Approximate values: calculated results with some random noise added.

For Bi_As at the In0.25Ga0.75As/GaAs(001) interface (1.56×10¹⁴ per cm²), the partitioning energy (bulk In0.25Ga0.75As minus bulk GaAs) expected from approximate HSE is about 0.03 eV.
What does approximate r2SCAN+rVV10 give for the work of separation of Ca3WO6 (001) on CuCl (110)? 0.6 J m-2.
For F on O's site next to a vacancy of O in HfO2 (Pca21), the pairing energy (isolated defects minus complex) for neutral defects expected from approximate HSE is 1.00 eV.
Here the valence band offset E_v(Si0.75Ge0.25) − E_v(Si) for the Si0.75Ge0.25/Si(001) heterointerface (remark: the alloy is an ordered stand-in) is given by approximate r²SCAN as about 0.1 eV.
With approximate r²SCAN, the interfacial segregation energy (Ge bulk reference) for substitutional P on Ge or Si sites at the Ge/Si(111) interface (1.95×10¹⁴ per cm²) is about -0.3 eV.
As for ZnSe (001) contacted by Y3Ge5 (remark: this method failed a lab check: a barrier's change between two contacts on one III–V crystal; this method failed a lab check: a barrier's change between two nitrides or other such compounds on Si or Ge), the Schottky barrier Φ_n with approximate r2SCAN with HSE06 band edges comes out at about 0.93 eV.
Q: What is the approximate r²SCAN dopant energy at the interface relative to that in bulk In0.5Ga0.5As for C_As at the In0.5Al0.5As/In0.5Ga0.5As(001) interface (1.44×10¹⁴ per cm²)? A: about -0.20 eV.
Approximate r²SCAN puts the migration barrier in the (0 0 1) plane for the Cl–vacancy pair moving on the Se sublattice in tungsten diselenide (WSe2) (P6_3/mmc, #194, bulk 2H, singly positive) at about 2.8 eV.
If you need the Schottky barrier Φ_n for SrPd2 (110)/cubic GaN (110) (remark: this method failed a lab check: a barrier's change between two metals on one substrate), approximate r2SCAN+rVV10 with HSE06 band edges gives about 1.2 eV.
Property: valence band offset E_v(In0.9375Al0.0625As0.3125Sb0.6875) − E_v(GaAs0.25P0.0625Sb0.6875); system: In0.9375Al0.0625As0.3125Sb0.6875/GaAs0.25P0.0625Sb0.6875 on Al0.6875Ga0.3125Sb(001); approximate HSE06 with spin–orbit coupling value: about -0.25 eV.
At the approximate r2SCAN+rVV10 level, the work of separation for the NbB (111)–Mg (0001) interface is about 2.84 J m-2.
